Machine-learning estimates, not calculations

| Compound | Theory | Remark | Work of separation W_sep [J m⁻²] |
|---|---|---|---|
| interface between Mo(110) and V2C(110) | surrogate r2SCAN+rVV10 | this method has passed no lab check, and failed one on pairs that react | 4.66 |
| monoclinic As2Te3(201)/β-BaCu4S3(021) junction | surrogate r2SCAN+rVV10 | - | 0.59 |
| F-43m GaAs(100) on Pbca PdS2(001) | surrogate r2SCAN+rVV10 | - | 0.52 |
| Cmcm Y3Ge4(001) on Pna21 MgGeN2(010) | surrogate r2SCAN+rVV10 | this method failed a lab check: work of separation | 1.88 |
| monoclinic Hf2Te(001)/orthorhombic ZrGe2(001) junction | surrogate r2SCAN+rVV10 | - | 1.73 |
| face-centered cubic Al(111)/rhombohedral InF3(11-20) junction | surrogate r2SCAN+rVV10 | this method failed a lab check: work of separation | 1.46 |
| tetragonal Hf5Te4(110)/cubic LaS(100) junction | surrogate r2SCAN+rVV10 | - | 0.87 |
| P-31c Ti6O(10-10) on Pm-3m YbIn(100) | surrogate r2SCAN+rVV10 | - | 3.15 |
| tetragonal Hf2Si(001)/hexagonal MoS2(0001) junction | surrogate r2SCAN+rVV10 | this method failed a lab check: work of separation | 2.09 |
| cubic LaTe(100)/CsCl-type TbMg(111) junction | surrogate r2SCAN+rVV10 | - | 1.17 |
| Fd-3m TiW(110) [bcc (110)] on Pm-3m YZn(110) | surrogate r2SCAN+rVV10 | - | 3.15 |
| I41/amd Mo2N(100) on P6/mmm LaZn5(10-10) | surrogate r2SCAN+rVV10 | - | 2.84 |
| hexagonal Ru7B3(10-10)/tetragonal SmSF(001) junction | surrogate r2SCAN+rVV10 | this method failed a lab check: work of separation | 1.96 |
| orthorhombic Ag3Sn(001)/γ-Ni(100) junction | surrogate r2SCAN+rVV10 | - | 3.05 |
| orthorhombic Y4C5(010)/TiO2(110) (P42/mnm) junction | surrogate r2SCAN+rVV10 | this method failed a lab check: work of separation | 2.28 |
| hexagonal VB2(10-12)/wolframite-type ZnWO4(111) junction | surrogate r2SCAN+rVV10 | this method failed a lab check: work of separation | 1.97 |